Output of a DFT surrogate for materials that may not exist (not calculations).

formula & space group & system & functional & remark & result \\
\hline
Rb$_{3}$Gd$_{2}$Hf$_{3}$Ag$_{9}$Se$_{6}$S$_{9}$ (041) & Cmcm & - & ML-DFT (r2SCAN) & - & surface energy 0.45 J/m² \\
amorphous Al$_{55}$N$_{45}$ (2.651 g/cm3) & - & - & ML-DFT (r2SCAN) & a learned potential made the glass & static dielectric constant 8.8 \\
Fe3Pt4Zn & Pmmm & (010) surface & ML-DFT (r2SCAN) & - & work function 4.62 eV \\
cubic LaZn(111) deposited on tetragonal Sr$_{4}$P$_{2}$O(101) & - & - & ML-r2SCAN+rVV10 & this method failed a lab check & work of separation 1.32 J/m² \\
TaWS4 & Cm & - & ML-hybrid DFT (HSE06) & - & estimated band gap 0.00 eV \\
Ba$_{8}$Sr$_{4}$Ge$_{3}$P$_{12}$ & R-3 & - & ML-DFT (r2SCAN) & - & formation energy -1.15 eV per atom \\
cubic ScAl$_{3}$(110)/rhombohedral TlBiS$_{2}$(10-14) stack & - & - & ML-r2SCAN+rVV10 with HSE06 band edges & this method failed a lab check & electron barrier -0.41 eV \\
Ge$_{0.125}$Si$_{0.875}$/Ge on a (110) GaAs substrate & - & - & ML-HSE06 + spin-orbit coupling & this method failed a lab check & electron barrier from the first layer into the second 0.39 eV \\